## TiRe contact on Si(111)
ML-r²SCAN with HSE06 band edges results
remark: this method failed a lab check
Schottky barrier Φ_n: 0.30 eV

## Zn contact on 6H-SiC(0001)
ML-r²SCAN with HSE06 band edges results
remark: this method failed a lab check
Schottky barrier Φ_n: 1.17 eV